Neural-network predictions for possibly hypothetical materials (not calculations)

We ran ML-r2SCAN on a-Si0.71Mg0.16Ti0.13O1.84 (remark: a learned potential made the glass) and found that its static dielectric constant is 5.8.
We ran ML-r2SCAN on a-Se0.44Te0.35In0.14Ge0.07 (remark: a learned potential made the glass) and found that its static dielectric constant is 22.
We ran ML-r2SCAN on a-Zn0.73Sn0.19Zr0.08O1.27 (remark: a learned potential made the glass) and found that its static dielectric constant is 15.
We ran ML-r2SCAN on a-Ti0.71La0.29O1.86 (remark: a learned potential made the glass) and found that its static dielectric constant is 28.
When amorphous silicon-boron-carbon-hydrogen (22 at.% Si, 48 at.% B, 23 at.% C and 7 at.% H, mass density 2.488 g cm⁻³) is calculated with ML-r2SCAN (remark: a learned potential made the glass), the static dielectric constant is 16.
We ran ML-r2SCAN on a-Sn0.45Zn0.3In0.25Ox (remark: a learned potential made the glass) and found that its static dielectric constant is 15.
When amorphous silicon aluminum boron oxynitride (Al/(Si+Al+B) = 0.34, B/(Si+Al+B) = 0.21, N/(N+O) = 0.21) is calculated with ML-r2SCAN (remark: a learned potential made the glass), the static dielectric constant is 5.8.
We ran ML-r2SCAN on amorphous silicon boron lanthanum oxynitride (B/(Si+B+La) = 0.23, La/(Si+B+La) = 0.19, N/(N+O) = 0.36) (remark: a learned potential made the glass) and found that its static dielectric constant is 9.
We ran ML-r2SCAN on amorphous Si62Ca23La15 oxynitride with 60% N (remark: a learned potential made the glass) and found that its static dielectric constant is 13.
When a-Si0.69Y0.26In0.05O1.85 is calculated with ML-r2SCAN (remark: a learned potential made the glass), the static dielectric constant is 7.5.
When a-Al0.64Sn0.22B0.14O1.61 is calculated with ML-r2SCAN (remark: a learned potential made the glass), the static dielectric constant is 10.
We ran ML-r2SCAN on a-Sn0.44As0.41Ta0.15 (remark: a learned potential made the glass) and found that its static dielectric constant is 25.
When amorphous lanthanum aluminum oxynitride (Al/(La+Al) = 0.2, N/(N+O) = 0.49) is calculated with ML-r2SCAN (remark: a learned potential made the glass), the static dielectric constant is 27.
When a-Ti0.44S0.32Sb0.24 is calculated with ML-r2SCAN (remark: a learned potential made the glass), the static dielectric constant is 24.
We ran ML-r2SCAN on a-Ge0.39Te0.28Se0.28P0.05 (remark: a learned potential made the glass) and found that its static dielectric constant is 19.
We ran ML-r2SCAN on a-Si0.73B0.16Zn0.07Ca0.04O1.81 (remark: a learned potential made the glass) and found that its static dielectric constant is 4.4.